# Learned estimates of DFT results for materials that may not exist

tetragonal BeCdSi$_2$P$_4$ (I-4, tetragonal), C incorporated on the P sublattice by ML-r2SCAN with HSE06 band edges (remark: further charges may be stable) → acceptor ionization energy (-/0) 0.1 eV
Ca2ZnBiP (P21/m), Ca vacancy by ML-HSE06 (remark: further charges may be stable) → acceptor ionization energy (-/0) 0.0 eV
tetragonal silver indium sulfide (I-42d, tetragonal), F incorporated on the S sublattice by ML-HSE06 (remark: further charges may be stable) → acceptor ionization energy (-/0) 1.5 eV
monoclinic Mn$_2$CrSbO$_6$ (P2$_1$/c, monoclinic), Mn monovacancy by ML-r2SCAN with HSE06 band edges (remark: further charges may be stable) → acceptor ionization energy (-/0) 1.2 eV